crystal & space group & system & method & lattice thermal conductivity κ$_{l}$ in the absence of isotopic disorder [W/m·K] \\
\hline
Ca$_{3}$Y(BO$_{3}$)$_{3}$ & R$\bar{3}$, no. 148 & at 300 kelvin & ML-r2SCAN meta-GGA & 1.42 \\